ML estimates for real and hypothetical materials (not first-principles results).

At the ML-r2SCAN+U level, La2Re2O7 (P-421m) shows a bulk modulus of 170 GPa.
At the ML-r2SCAN+rVV10 level, BaSn$_3$S$_4$ (R-3m) shows a bulk modulus of 55 GPa.
At the ML-r2SCAN+rVV10 level, Sb$_2$Ge$_5$Te$_9$ (P31m) shows a bulk modulus of 31.1 GPa.
At the ML-DFT (r2SCAN) level, ZnRh$_4$Be$_3$ (P4/mmm) shows a bulk modulus of 215 GPa.
According to ML-r2SCAN+rVV10, Sc3CsO (Pm-3m) has a bulk modulus of 41.1 GPa.
According to ML-DFT (r2SCAN), La$_7$AlCo$_3$Si$_3$Ni$_4$ (I-4m2) has a bulk modulus of 67 GPa.
At the ML-DFT (PBEsol) level, ScNb$_2$B$_2$ (P4/nmm) shows a bulk modulus of 176 GPa.
At the ML-DFT (r2SCAN) level, HoTcZr (Imma) shows a bulk modulus of 112 GPa.
At the ML-DFT (r2SCAN) level, AgAuSe (Cmcm) shows a bulk modulus of 34.8 GPa.
At the ML-r2SCAN+rVV10 level, BaSn$_2$Te$_3$ (Pmc2$_1$) shows a bulk modulus of 28.8 GPa.
At the ML-DFT (r2SCAN) level, TiCuAuIr (F-43m) shows a bulk modulus of 205 GPa.
According to ML-DFT (r2SCAN), SnAs$_2$O$_4$ (P4$_2$/mbc) has a bulk modulus of 25.1 GPa.
According to ML-DFT (r2SCAN), EuRhCa$_3$ (I4mm) has a bulk modulus of 26.4 GPa.
At the ML-DFT (r2SCAN) level, SrCa5Ga7 (Imm2) shows a bulk modulus of 41.4 GPa.
At the ML-r2SCAN+rVV10 level, Sm$_3$Y$_4$Mg$_4$Ti$_3$N$_3$O$_{16}$ (P2$_1$2$_1$2$_1$) shows a bulk modulus of 161 GPa.
According to ML-DFT (r2SCAN), La$_2$ZnO$_4$ (Cmce) has a bulk modulus of 138 GPa.